PrB2C (space group Pmma); ML-r²SCAN; lowest of the three principal unscreened plasma energies 3.18 eV
Mn4P2SbAs (space group P2/m); ML-r2SCAN+rVV10; lowest of the three principal unscreened plasma energies 3.68 eV
SrGaSi (space group P-6m2); ML-r²SCAN; lowest of the three principal unscreened plasma energies 3.10 eV
Mn2FeSn3 (space group P4/mmm); ML-r²SCAN; lowest of the three principal unscreened plasma energies 3.76 eV
Zr2CdBi2 (space group P4/mbm); ML-r2SCAN+rVV10; lowest of the three principal unscreened plasma energies 2.02 eV
Sc8Ge3BiO4 (space group R-3m); ML-r²SCAN; lowest of the three principal unscreened plasma energies 1.89 eV
Mg3PdAg (space group Cmcm); ML-r²SCAN; lowest of the three principal unscreened plasma energies 6.92 eV
Sr2PtZn3 (space group C2/m); ML-r²SCAN; lowest of the three principal unscreened plasma energies 3.18 eV
Fe8NiRh3 (space group P4/mmm); ML-r²SCAN; lowest of the three principal unscreened plasma energies 4.86 eV
ScSe2ZrAg2Au2 (space group P-4m2); ML-r²SCAN; lowest of the three principal unscreened plasma energies 2.62 eV
YRhIn4 (space group Cmcm); ML-r²SCAN; lowest of the three principal unscreened plasma energies 3.33 eV
Dy4As2TeS (space group P2/m); ML-r2SCAN+rVV10; lowest of the three principal unscreened plasma energies 3.70 eV